Learned estimates of DFT results for known or invented materials

Task: estimate the ML-r²SCAN+rVV10 result for Cs4RbSnN3 (space group P21/c).
Answer: shear modulus 8.8 GPa

Q: What does ML-r2SCAN meta-GGA give for triclinic ZnAg2SrF8 (space group P-1, no. 2)?
A: The shear modulus is 19.8 GPa.

Task: estimate the ML-r2SCAN meta-GGA result for rhombohedral F2Au15Zn2 (space group R-3m, no. 166).
Answer: shear modulus 18.6 GPa

Task: estimate the ML-r2SCAN meta-GGA result for rhombohedral Sn4Ni3Cu (space group R-3m, no. 166).
Answer: shear modulus 50 GPa

Task: estimate the ML-DFT (PBEsol) result for tetragonal AlPt7Si2 (space group I4/mmm, no. 139).
Answer: shear modulus 84 GPa

Task: estimate the ML-r²SCAN+U result for monoclinic CsWP2O8 (space group C2/m, no. 12).
Answer: shear modulus 25.6 GPa

Task: estimate the ML-r2SCAN meta-GGA result for monoclinic Cu3Sc6ZrSrP2O20 (space group C2/m, no. 12).
Answer: shear modulus 75 GPa

Task: estimate the ML-r2SCAN meta-GGA result for trigonal TaHf2C2Te (space group P-3m1, no. 164).
Answer: shear modulus 116 GPa

Q: What does ML-r2SCAN meta-GGA give for V36AuSi17N18 (space group P-6m2)?
A: The shear modulus is 129 GPa.

Q: What does ML-r2SCAN meta-GGA give for triclinic Cu3Ag2Cl8 (space group P-1, no. 2)?
A: The shear modulus is 7.5 GPa.

Task: estimate the ML-r2SCAN meta-GGA result for In4Hg3Pt6 (space group P-6m2).
Answer: shear modulus 32.1 GPa

Q: What does ML-r2SCAN meta-GGA give for Tb9Y2Co4Ge21 (space group P-3m1)?
A: The shear modulus is 59 GPa.

Q: What does ML-r2SCAN meta-GGA give for CaH(OH) (space group Pnma)?
A: The shear modulus is 30.0 GPa.

Task: estimate the ML-r2SCAN meta-GGA result for SrPbMoO4 (space group P212121).
Answer: shear modulus 36.8 GPa

Q: What does ML-r2SCAN meta-GGA give for rhombohedral W7Zr2Hf4N3 (space group R-3m, no. 166)?
A: The shear modulus is 125 GPa.

Q: What does ML-r2SCAN meta-GGA give for Y4GeSnS2 (space group I-4m2)?
A: The shear modulus is 47.3 GPa.